Learned estimates of DFT results for real and hypothetical materials.

Formula	Symmetry	System	Method	Remark	Result
amorphous Si55P45 at 2.292 g/cm³	-	-	ML-r2SCAN+rVV10	a learned potential made the glass	formation energy 0.07 eV/atom
LiBaInF6	P-31c	F migration by the interstitial mechanism, charge: -1, path: the easiest	ML-r2SCAN on a learned potential's paths	-	migration barrier 0.33 eV
Rh3PtGa4	P6_3/mmc, #194	-	ML-r²SCAN	-	plasma energy in r2SCAN 5.09 eV
ordered Al0.5Ga0.5As(110)	I-42d, #122	-	ML-r²SCAN	-	ionization potential 5.45 eV